# Machine-learning estimates for known or invented materials

We ran an ML model of a dielectric-dependent hybrid + SOC on the interface of AgNbO3 with BaxPb1−xSnO3 (x = 0.5), strained to KNbO3 (001) (remark: this method failed a lab check) and found that its electron barrier from the first layer into the second is 0.35 eV.

When amorphous Sb16As15S54Se15 is calculated with ML-r2SCAN+D3 (remark: a learned potential made the glass), the formation energy is -0.07 eV/atom.

When CoZrTeO6 (P312) is calculated with ML-DFT-r2SCAN, the formation energy is -1.93 eV per atom.

We ran ML-DFT-r2SCAN on Ge4S (Immm) and found that its shear modulus is 38.5 GPa.

When Pa3PtS8 (R-3m) is calculated with ML-r2SCAN+rVV10 (remark: without LO-TO splitting), the highest zone-center phonon is 337 cm⁻¹.

When BaIrGe2 (P-62m) is calculated with ML-DFT-r2SCAN, the formation energy is -0.57 eV per atom.

We ran ML-DFT-r2SCAN on Zn4Cd12Cu4Te15S5 (Pbam) and found that its shear modulus is 15.6 GPa.

We ran ML-DD-RSH-CAM on a Sn substitutional on In (Sn_In) in Cu2InAlS4 (I-42m) (remark: further charges may be stable) and found that its transition level above valence band (+1/0) is 1.54 eV.

We ran ML-DFT-HSE06 on N on O's site in ScNbO4 (P2/c) (remark: further charges may be stable) and found that its transition level above valence band (0/-1) is 2.07 eV.

When Zn vacancy (V_Zn) diffusion in Zn (Fm-3m) (path: the easiest) is calculated with ML-r2SCAN on a learned potential's paths, the migration barrier is 0.24 eV.

We ran ML-r2SCAN+rVV10 with HSE06 band edges on the hexagonal C(0001)/Li3Sb(111) interface (remark: this method failed a lab check) and found that its electron barrier is 1.33 eV.

We ran ML-DFT-HSE06 on LaIn3O6 (Ibca) and found that its electronic permittivity is 4.06.